Surrogate-model predictions

alpha-quartz GeO2 (space group P3121), Ga on Ge's site next to S on O's site / estimated HSE (remark: shallow levels aren't counted) / (0/1-) level's depth below the conduction band minimum 2.74 eV
GaP (gallium phosphide), defect pair of a substitutional carbon impurity at the phosphorus site and a substitutional niobium impurity at the gallium site / surrogate HSE (remark: shallow levels aren't counted) / (0/1-) level's depth below the conduction band minimum 0.68 eV
monoclinic HfO2 (space group P21/c), interstitial Ni next to interstitial O / ML-HSE / binding energy of the complex ((Ni(i)-O(i))^•• formed from Ni(i)^•• + O(i)^×, positive if bound) 0.33 eV
ZnTe (zinc telluride), vacancy-assisted diffusion of substitutional carbon on zinc sites, charge state 0 / surrogate r²SCAN / migration barrier 2.12 eV
A-type lanthanum oxide, defect pair of a substitutional aluminum impurity at the lanthanum site and a substitutional carbon impurity at the lanthanum site / ML-estimated HSE / binding energy of the complex (Fermi level in the middle of the gap, positive if bound) 0.58 eV
4H-silicon carbide (space group P6_3mc), vacancy-assisted diffusion of substitutional arsenic on carbon sites, charge state -2 / surrogate HSE / migration barrier 3.5 eV
diamond cubic Si (space group Fd-3m), Cd on Si's site next to interstitial O / ML-predicted HSE / binding energy of the complex ((Cd(Si)-O(i))^× formed from Cd(Si)^× + O(i)^×, positive if bound) 0.62 eV
Ge (germanium), diffusion of interstitial antimony, charge state +2 / estimated r²SCAN / migration barrier 1.19 eV